| crystal | symmetry | method | remark | result |
|---|---|---|---|---|
| Pt3Re/a-HfO2 interface | - | ML-DFT-r2SCAN | a learned potential made the glass | unrelaxed work of separation 1.7 J/m² |
| junction between InAs and InGaP (In content 93.75%), (110) orientation, at the in-plane lattice constant of Ge | - | ML-HSE06 + SOC | this method failed a lab check | electron barrier from the first layer into the second 0.5 eV |
| ScIr2Te2 | I4mm | ML-r²SCAN+rVV10 | - | bulk modulus 99 GPa |
| Al0.375Ga0.625As0.75P0.25/In0.3125Ga0.6875P on GaAs(001) | - | ML-HSE06 + SOC | this method failed a lab check | hole barrier from the first layer into the second 0.1 eV |
| Ba2TiSi2O8(100) (P4bm)/SnTe(100) (Fm-3m), coincidence cell 2 | - | ML-r²SCAN+rVV10 | this method failed a lab check | work of separation 0.5 J/m² |
| triclinic C2H7ClN4O4S | P-1 | ML-r²SCAN+rVV10 | - | hole mass 11 m_e |
| rhombohedral KHf4Te8 | R-3m | ML-DFT-r2SCAN | - | formation energy -1.1 eV/atom |
| cubic CaHf3N(100) | F-43m | ML-r²SCAN+rVV10 | - | work function 3.2 eV |
| trigonal BaCaAu2P2 | P-3m1 | ML-DFT-r2SCAN | - | plasma frequency 1.1 eV |
| F-43m ScPtSb(100) on P63/mmc LiO(10-10) | - | ML-r²SCAN+rVV10 with HSE06 band edges | - | valence offset (film less substrate) 2.4 eV |
| monoclinic Y2Co3Rh2 | C2/m | ML-DFT-r2SCAN | - | plasma frequency 3.0 eV |
| monoclinic Sc4Al2Sb5Pt2 | P2_1/m | ML-DFT-r2SCAN | - | predicted band gap 0.0 eV |
| rhombohedral KNaSn2Cl6 | R3 | ML-DFT-r2SCAN | - | electronic permittivity 3.2 |
| PdS2 monolayer contacted by Sn(100) | - | ML-r²SCAN+rVV10 with HSE06 band edges | this method failed a lab check | electron barrier 0.5 eV |
| junction between AlGaSb (Al content 25%) and AlAsSb (Sb content 37.5%), (001) orientation, at the in-plane lattice constant of InP | - | ML-HSE06 + SOC | this method failed a lab check | hole barrier from the first layer into the second 0.9 eV |
| K solute in Pt at 550 K | - | ML-DFT-r2SCAN | - | free energy of segregation to grain boundaries -1.3 eV |